Values estimated by a neural network for known or invented materials:

Si3Ge(110) (P-4m2) [diamond structure (100)]/BaGeO3(001) (P212121) interface / ML-r2SCAN+rVV10 with HSE06 band edges / valence band step from BaGeO3 to Si3Ge: 4.48 eV
β-Al0.5In0.25Ga1.25O3/β-AlIn0.25Ga0.75O3, strained to β-Al0.5Ga1.5O3 (001) / an ML model of a dielectric-dependent hybrid with spin–orbit coupling (remark: this method failed a lab check) / valence band step from β-AlIn0.25Ga0.75O3 to β-Al0.5In0.25Ga1.25O3: 0.21 eV